Surrogate-model predictions

| compound | symmetry | system | functional | migration barrier [eV] |
|---|---|---|---|---|
| Sc2O3 | Ia-3 | Ca migration by the interstitial mechanism, bixbyite, charge +2 | ML-estimated DFT-HSE06 | 1.8 |
| BAs | F-43m | Hf migration by the vacancy mechanism, zinc-blende, on B's site, paired with a vacancy of B, charge -2 | ML-estimated DFT-HSE06 | 3.86 |
| C | Fd-3m | Br migration by the vacancy mechanism, diamond-cubic, on C's site, paired with a vacancy of C, charge -1 | ML-estimated DFT-r2SCAN | 8.8 |
| TaC | Fm-3m | V<sub>C</sub>-mediated Zr<sub>C</sub> diffusion, rock-salt | ML-DFT-r2SCAN | 4.24 |
| SiO<sub>2</sub> | P3<sub>2</sub>21 | I diffusing interstitially, α-quartz, -1 charge state | estimated DFT-r2SCAN | 0.35 |
| In<sub>2</sub>O<sub>3</sub> | Ia-3 | V<sub>In</sub>-mediated Nb<sub>In</sub> diffusion, bixbyite, -1 charge state | ML-estimated DFT-r2SCAN | 3.13 |
| SiC | F-43m | V<sub>Si</sub>-mediated O<sub>Si</sub> diffusion, 3C, neutral | surrogate DFT-r2SCAN | 5.23 |
| Ru | P6<sub>3</sub>/mmc | V<sub>Ru</sub>-mediated W<sub>Ru</sub> diffusion, hcp | ML-DFT-r2SCAN | 2.46 |
| HfO<sub>2</sub> | P2<sub>1</sub>/c | Mn diffusing interstitially, monoclinic, +1 charge state | ML-predicted DFT-r2SCAN | 3.09 |
| Co | P6<sub>3</sub>/mmc | V<sub>Co</sub>-mediated C<sub>Co</sub> diffusion, hcp | ML-DFT-r2SCAN | 1 |
| ZnS | F-43m | V<sub>Zn</sub>-mediated Sr<sub>Zn</sub> diffusion, zinc-blende, -2 charge state | surrogate DFT-r2SCAN | 1.87 |
| ZnO | P6<sub>3</sub>mc | Mo diffusing interstitially, wurtzite, +3 charge state | ML-predicted DFT-r2SCAN | 1.21 |
| Y<sub>2</sub>O<sub>3</sub> | Ia-3 | V<sub>Y</sub>-mediated Cd<sub>Y</sub> diffusion, bixbyite, -3 charge state | surrogate DFT-r2SCAN | 2.4 |
| BeO | P6<sub>3</sub>mc | Mo diffusing interstitially, wurtzite, +2 charge state | estimated DFT-HSE06 | 2.17 |
| AlAs | F-43m | Zn diffusing interstitially, zinc-blende, neutral | ML-estimated DFT-r2SCAN | 0.83 |
| ZnTe | F-43m | V<sub>Zn</sub>-mediated Sn<sub>Zn</sub> diffusion, zinc-blende, neutral | ML-DFT-r2SCAN | 1.5 |